# Values estimated by a neural network (not calculations)

ML-DFT-r2SCAN run on La2UB2TeO12 (P2), neutral V_O defect finished: vacancy-induced Δμ_tot = 0.01 μB
ML-DFT-r2SCAN run on YMoS3 (P-31m), neutral Mo vacancy finished: vacancy-induced Δμ_tot = 0.01 μB
ML-DFT-r2SCAN run on Ti4GeN3 (P63/mmc), neutral V_Ge defect finished: vacancy-induced Δμ_tot = 0.00 μB
ML-DFT-r2SCAN run on SrTaO2N (strontium tantalum oxynitride) (Pmc21), neutral V_N defect finished: vacancy-induced Δμ_tot = 0.00 μB
ML-DFT-r2SCAN run on ScVO2 (R3m), neutral Vac_O defect finished: vacancy-induced Δμ_tot = 0.01 μB
ML-DFT-r2SCAN run on Rh4As5Se (Pmmn), neutral V_Rh defect finished: vacancy-induced Δμ_tot = 0.00 μB
ML-DFT-r2SCAN run on Zn3Pt7Pb7SO30 (R3m), neutral V_O defect finished: vacancy-induced Δμ_tot = 0.00 μB
ML-DFT-r2SCAN run on SrBe3S4 (P-62c), neutral S vacancy finished: vacancy-induced Δμ_tot = 0.00 μB
ML-DFT-r2SCAN run on Y3PtN2 (P63/mmc), neutral V_N defect finished: vacancy-induced Δμ_tot = 0.00 μB
ML-r2SCAN+rVV10 run on NbRhCu (I4mm), neutral V_Nb defect finished: vacancy-induced Δμ_tot = 0.00 μB
ML-r2SCAN+rVV10 run on LiAuBr4 (P21/c), neutral V_Br defect finished: vacancy-induced Δμ_tot = 0.96 μB
ML-DFT-r2SCAN run on MgPdZn2Ga (Pca21), neutral V_Ga defect finished: vacancy-induced Δμ_tot = 0.00 μB
ML-DFT-r2SCAN run on Y12ScC7 (R-3), neutral V_C defect finished: vacancy-induced Δμ_tot = 0.01 μB
ML-DFT-r2SCAN run on CaSi2O5 (Cmce), neutral V_O defect finished: vacancy-induced Δμ_tot = 0.00 μB
ML-DFT-r2SCAN run on BaHgN (C2/c), neutral N vacancy finished: vacancy-induced Δμ_tot = 0.13 μB
ML-DFT-r2SCAN run on Hf5C4N (Immm), neutral V_N defect finished: vacancy-induced Δμ_tot = 0.00 μB
ML-DFT-r2SCAN run on Ni6Zn2B (Fm-3m), neutral V_Zn defect finished: vacancy-induced Δμ_tot = 0.70 μB
ML-DFT-r2SCAN run on Nb4CrO13 (P1), neutral V_O defect finished: vacancy-induced Δμ_tot = 1.85 μB
ML-DFT-r2SCAN run on Mg3Cu4TeS6 (Pmn21), neutral V_S defect finished: vacancy-induced Δμ_tot = 0.00 μB
ML-DFT-r2SCAN run on Y7C3P3 (P63mc), neutral V_Y defect finished: vacancy-induced Δμ_tot = 0.02 μB
ML-DFT-r2SCAN run on Rh5Cu3 (P4/mmm), neutral V_Cu defect finished: vacancy-induced Δμ_tot = 0.02 μB
ML-r2SCAN+rVV10 run on Y2InS (Cmcm), neutral S vacancy finished: vacancy-induced Δμ_tot = 0.00 μB
ML-DFT-r2SCAN run on Mg12Pt10Ga3 (R3m), neutral V_Pt defect finished: vacancy-induced Δμ_tot = 0.00 μB
ML-DFT-r2SCAN run on AsIr2 (Cm), neutral V_As defect finished: vacancy-induced Δμ_tot = 0.01 μB
ML-DFT-r2SCAN run on ScCrN2 (R-3m), neutral V_N defect finished: vacancy-induced Δμ_tot = 0.96 μB
ML-DFT-r2SCAN run on Hf26Mg2Mo4C19N13 (P4/mmm), neutral N vacancy finished: vacancy-induced Δμ_tot = 0.00 μB
ML-DFT-r2SCAN run on Sc2Ti6SiGe9 (P1), neutral Ge vacancy finished: vacancy-induced Δμ_tot = 0.00 μB
ML-DFT-r2SCAN run on RuTa2Nb2W12Os2 (C2/m), neutral V_Nb defect finished: vacancy-induced Δμ_tot = 0.00 μB
ML-DFT-r2SCAN run on Mg3SbN (Pm-3m), neutral Mg vacancy finished: vacancy-induced Δμ_tot = 0.00 μB
ML-DFT-r2SCAN run on LiCa2AlSb2Se (P2/m), neutral V_Se defect finished: vacancy-induced Δμ_tot = 0.00 μB
ML-r2SCAN+rVV10 run on AsZn2GaS4 (I-42m), neutral As vacancy finished: vacancy-induced Δμ_tot = 0.64 μB
ML-r2SCAN+rVV10 run on Cu2MnSiTe4 (I-42m), neutral V_Te defect finished: vacancy-induced Δμ_tot = 0.00 μB